Rough figures, taken from calculations and perturbed at random.

The approximate r2SCAN+rVV10 with HSE06 band edges number for the valence band offset ΔE$_v$ (positive if lower in PdS$_2$) of a vertical PdS$_2$/HfSe$_2$ heterostructure of monolayers (remark: this method failed a lab check: barrier for holes) is 0.2 eV.
In the case of Be on In's site next to Cd on In's site in zinc-blende InP (F-43m) (remark: the host may rearrange around Be_In–Cd_In(0)), the binding energy of the complex (neutral pair from neutral constituents, positive means attraction) from approximate hybrid DFT (HSE06) is about 0.40 eV.
The approximate DFT (r2SCAN) value of the binding energy of the complex ($\mathrm{C_{O}}^{2-}$ + $\mathrm{N_{O}}^{-}$ → ($\mathrm{C_{O}}$-$\mathrm{N_{O}}$)$^{3-}$, positive means attraction) for a carbon–nitrogen defect pair (CO–NO) in o-HfO$_2$ (Pca2$_1$, no. 29) is -0.4 eV.
This section concerns $\mathrm{Cu_{i}}$ migration in zinc-blende InP (charge state +1), whose E$_{mig}$ for 3D diffusion in approximate hybrid DFT (HSE06) is about 1.02 eV.
Going by approximate DFT (r2SCAN), the energy difference ΔE for Si-site substitution in bulk-like Si, measured from the main interface site for Sb substituting for Ge or Si at the Si/Si$_{0.75}$Ge$_{0.25}$(001) interface (1.66×10¹⁴ per cm²) (remark: the alloy is an ordered stand-in) should be -0.03 eV.
